ML estimates for possibly hypothetical materials:

[ML-r2SCAN+rVV10] TeO3 bilayer (remark: this method failed a lab check): work of separation = 0.486 J/m²
[ML-r2SCAN+rVV10] bilayer Zr3Se2 (remark: this method failed a lab check): work of separation = 0.451 J/m²
[ML-r2SCAN+rVV10] TaPd2S3 bilayer (remark: this method failed a lab check): work of separation = 0.384 J/m²
[ML-r2SCAN+rVV10] ClSe2 bilayer (remark: this method failed a lab check): work of separation = 0.253 J/m²
[ML-r2SCAN+rVV10] YBr3 bilayer (remark: this method failed a lab check): work of separation = 0.160 J/m²
[ML-r2SCAN+rVV10] Pb3As2Te6 bilayer (remark: this method failed a lab check): work of separation = 0.349 J/m²
[ML-r2SCAN+rVV10] bilayer Bi2SeS2 (remark: this method failed a lab check): work of separation = 0.273 J/m²
[ML-r2SCAN+rVV10] ZrOCl bilayer (remark: this method failed a lab check): work of separation = 0.230 J/m²
[ML-r2SCAN+rVV10] NiBr2O6 bilayer (remark: this method failed a lab check): work of separation = 0.489 J/m²
[ML-r2SCAN+rVV10] BaCaF4 bilayer (remark: this method failed a lab check): work of separation = 0.356 J/m²
[ML-r2SCAN+rVV10] bilayer Ni2I5 (remark: this method failed a lab check): work of separation = 0.256 J/m²
[ML-r2SCAN+rVV10] TaTe4I bilayer (remark: this method failed a lab check): work of separation = 0.289 J/m²
[ML-r2SCAN+rVV10] ScAgP2S6 bilayer (remark: this method failed a lab check): work of separation = 0.242 J/m²
[ML-r2SCAN+rVV10] Pb5S2I6 bilayer (remark: this method failed a lab check): work of separation = 0.220 J/m²
[ML-r2SCAN+rVV10] SbReCl4 bilayer (remark: this method failed a lab check): work of separation = 0.217 J/m²
[ML-r2SCAN+rVV10] Cr3Te4 bilayer (remark: this method failed a lab check): work of separation = 0.390 J/m²
[ML-r2SCAN+rVV10] bilayer CuSi2S2O6F6 (remark: this method failed a lab check): work of separation = 0.211 J/m²
[ML-r2SCAN+rVV10] NiC4N2H8O4 bilayer (remark: this method failed a lab check): work of separation = 0.549 J/m²
[ML-r2SCAN+rVV10] bilayer AuF(NH) (remark: this method failed a lab check): work of separation = 0.509 J/m²
[ML-r2SCAN+rVV10] TaGeTe bilayer (remark: this method failed a lab check): work of separation = 0.400 J/m²
[ML-r2SCAN+rVV10] Ca3Cu2O4I2 bilayer (remark: this method failed a lab check): work of separation = 0.284 J/m²
[ML-r2SCAN+rVV10] bilayer SeO2 (remark: this method failed a lab check): work of separation = 0.340 J/m²
[ML-r2SCAN+rVV10] WLi2Se4 bilayer (remark: this method failed a lab check): work of separation = 0.212 J/m²
[ML-r2SCAN+rVV10] AgBiP2S6 bilayer (remark: this method failed a lab check): work of separation = 0.267 J/m²
[ML-r2SCAN+rVV10] VNi2Te2 bilayer (remark: this method failed a lab check): work of separation = 0.381 J/m²
[ML-r2SCAN+rVV10] VReTe4 bilayer (remark: this method failed a lab check): work of separation = 0.346 J/m²
[ML-r2SCAN+rVV10] SrI2 bilayer (remark: this method failed a lab check): work of separation = 0.180 J/m²
[ML-r2SCAN+rVV10] bilayer SrCNSBr(H2O) (remark: this method failed a lab check): work of separation = 0.512 J/m²
[ML-r2SCAN+rVV10] bilayer AgLaCr2Se6 (group 148) (remark: this method failed a lab check): work of separation = 0.430 J/m²
[ML-r2SCAN+rVV10] Ni5P2S4 bilayer (remark: this method failed a lab check): work of separation = 0.430 J/m²
[ML-r2SCAN+rVV10] As2O3 bilayer (remark: this method failed a lab check): work of separation = 0.285 J/m²
[ML-r2SCAN+rVV10] bilayer LaI2 (remark: this method failed a lab check): work of separation = 0.211 J/m²